Approximate values: calculated results with some random noise added.

The value we adopt for the approximate r2SCAN metastable (2+/3+) CTL above the VBM of a sulfur dopant on an oxygen site paired with a sulfur dopant on an oxygen site in monoclinic Ga2O3 is -0.45 eV.
The entry for Se_Si in the film at the a-Ti0.50Si0.50/Si interface (sample 24, site 12, neighbors: 5 Ti, 3 Si) records the approximate HSE06 + spin-orbit coupling E_seg relative to the bulk as -1.22 eV.
Density functional theory with approximate HSE06 puts the binding energy E_b (E_F at midgap, positive if bound) for a silicon dopant on an arsenic site paired with hydrogen at an interstitial site in GaAs at 0.71 eV.
Within approximate HSE06, the binding energy E_b (neutral defects, positive if bound) for Si on In's site next to Si on In's site in bixbyite In2O3 (Ia-3) comes to 0.3 eV.
Approximate r2SCAN+rVV10 with HSE06 band edges | monolayer MoTeSe stacked on monolayer WSeTe | E_c(top layer) - E_c(bottom layer) | about -1.20 eV
At the approximate r2SCAN level, the segregation energy from bulk Si0.5Ge0.5 for aluminum replacing germanium or silicon at the interface of Si0.5Ge0.5 grown on (001)-oriented germanium (areal density 0.78 × 10¹⁴ cm⁻²) (remark: the alloy is an ordered stand-in) is -0.18 eV.
For monolayer antimonene stacked on monolayer ZrNBr, the approximate r2SCAN+rVV10 with HSE06 band edges E_c(top layer) - E_c(bottom layer) is about 1.18 eV.
As for K(i) migration in CdTe (charge state +1), the migration energy (E_m) for three-dimensional transport with approximate r2SCAN comes out at 1.0 eV.
Entry for diffusion of niobium-site zinc via niobium vacancies in Nb: approximate r2SCAN vacancy–solute binding energy (positive values indicate attraction) = 0.37 eV.
The rigid work of separation that approximate r2SCAN assigns to crystalline Ir3Hf on an a-ZrO2 substrate, with 4.5 O/nm² at the interface (remark: a learned potential made the glass) is about 3.82 J/m2.
[approximate r2SCAN with HSE06 band edges] The hole barrier height for Pt3Ni on amorphous HfO2 (remark: a learned potential made the glass; doubtful) is about 3.0 eV.
At the approximate r2SCAN level, the energy of the highest saddle point for an impurity jump for diffusion of silver-site nickel via silver vacancies in Ag is about 1.35 eV.
The metastable (-/0) CTL above the VBM obtained with approximate HSE06 for an oxygen vacancy paired with hydrogen at an interstitial site in Si2N2O (#36) (remark: the atom fills the vacancy) is about 3.3 eV.
If you need the (3-/2-) CTL above the VBM for a molybdenum vacancy in molybdenite (MoS2) (#194) (remark: v_Mo(-3) may not be converged), approximate HSE06 gives 1.42 eV.
